Estimated by a model fitted to DFT

Compound & Theory & Remark & Work of separation [J/m²] \\
\hline
Li(110)/BaCO$_{3}$(100) junction & surrogate r2SCAN+rVV10 & this method failed a lab check: work of separation & 0.73 \\
Hf$_{2}$Te(001)/RbSmO$_{2}$(10$\bar{1}$4) junction & surrogate r2SCAN+rVV10 & this method failed a lab check: work of separation & 1.13 \\
ε-GaSe(0001)/Ag$_{2}$SiS$_{3}$(10$\bar{1}$) junction & surrogate r2SCAN+rVV10 & - & 0.24 \\
Zr$_{5}$Al$_{3}$C(10$\bar{1}$0)/Ag(100) junction & surrogate r2SCAN+rVV10 & - & 2.82 \\